Calculated results with some random noise added

Compound & Space group & Case & Functional & Remark & Result \\
\hline
hexagonal gallium(III) nitride & - & C on the Ga site complexed with Sc on the Ga site & approximate HSE06 & - & pairing energy for neutral defects (energy released on pairing) 1.01 eV \\
silicon-I & - & substitutional Bi complexed with substitutional Te & approximate HSE06 & - & pairing energy for neutral defects (energy released on pairing) 1.06 eV \\
4H-silicon carbide & P6$_3$mc & Mg on the Si site complexed with the C self-interstitial & approximate HSE06 & Mg_Si–C_i can rearrange into a lower defect & pairing energy for Mg$_{Si}^{1-}$ + C$_{i}^{2+}$ → (Mg$_{Si}$–C$_{i}$)$^{1+}$ (energy released on pairing) 2.32 eV \\
monoclinic hafnium dioxide & - & Nb on the Hf site complexed with Si on the Hf site & approximate HSE06 & - & pairing energy for Nb$_{Hf}^{1+}$ + Si$_{Hf}^{1+}$ → (Nb$_{Hf}$–Si$_{Hf}$)$^{2+}$ (energy released on pairing) 0.16 eV \\
alpha-quartz silicon dioxide & P3$_2$21 & Zr on the Si site complexed with F at an interstitial site & approximate HSE06 & Zr_Si–F_i can rearrange into a lower defect; F_i can rearrange into a lower defect & pairing energy for E$_F$ = E$_v$ + E$_g$/2 (energy released on pairing) 0.92 eV \\
alpha-Al2O3 & R-3c & Si on Al's site next to interstitial H & approximate HSE06 & - & pairing energy for Si$_{Al}^{1+}$ + H$_{i}^{1+}$ → (Si$_{Al}$–H$_{i}$)$^{2+}$ (energy released on pairing) -0.56 eV \\
carbon & Fd$\bar{3}$m & substitutional N complexed with substitutional Si & approximate HSE06 & - & pairing energy for N$_{C}^{0}$ + Si$_{C}^{0}$ → (N$_{C}$–Si$_{C}$)$^{0}$ (energy released on pairing) 1.16 eV \\
wurtzite aluminum nitride & - & Li on the Al site complexed with Ti on the Al site & approximate HSE06 & - & pairing energy for E$_F$ = E$_v$ + E$_g$/2 (energy released on pairing) 1.28 eV \\
monoclinic ZrO2 & P21/c & Cl on O's site next to Sc on Zr's site & approximate HSE06 & the host may rearrange around Cl_O–Sc_Zr(+4); the host may rearrange around Cl_O(+3); the host may rearrange around Sc_Zr(+1) & pairing energy for Cl$_{O}^{3+}$ + Sc$_{Zr}^{1+}$ → (Cl$_{O}$–Sc$_{Zr}$)$^{4+}$ (energy released on pairing) 0.99 eV \\
β-Ga2O3 & C2/m & vacancy of Ga next to a vacancy of O & approximate HSE06 & v_Ga–v_O can rearrange into a lower defect; v_Ga can rearrange into a lower defect & pairing energy for neutral defects (energy released on pairing) 5.49 eV \\
wurtzite ZnO & P63mc & vacancy of O next to a vacancy of Zn & approximate HSE06 & - & pairing energy for V$_{O}^{2+}$ + V$_{Zn}^{2-}$ → (V$_{O}$–V$_{Zn}$)$^{0}$ (energy released on pairing) 2.66 eV \\
bixbyite indium sesquioxide & Ia$\bar{3}$ & Zr on the In site complexed with Zr on the In site & approximate HSE06 & - & pairing energy for neutral defects (energy released on pairing) -0.55 eV \\
cassiterite (stannic oxide) & - & Ga on the Sn site complexed with Ta on the Sn site & approximate HSE06 & - & pairing energy for n-type limit, E$_F$ = E$_c$ (energy released on pairing) 0.67 eV \\
ordered Hf$_{0.5}$Zr$_{0.5}$O$_2$ & Pc & Ta on the Hf site complexed with H at an interstitial site, chemically ordered alloy & approximate HSE06 & some electrons of Ta_Hf–H_i(-6) may be the host's own; Ta_Hf–H_i(-6) may not be converged; the host may rearrange around Ta_Hf–H_i(-6); Ta_Hf(-5) may not be converged & pairing energy for Ta$_{Hf}^{5-}$ + H$_{i}^{1-}$ → (Ta$_{Hf}$–H$_{i}$)$^{6-}$ (energy released on pairing) 0.33 eV \\
zinc-blende boron nitride & - & Be on the B site complexed with a N vacancy & approximate HSE06 & v_N can rearrange into a lower defect & pairing energy for Be$_{B}^{1-}$ + V$_{N}^{2+}$ → (Be$_{B}$–V$_{N}$)$^{1+}$ (energy released on pairing) 2.09 eV \\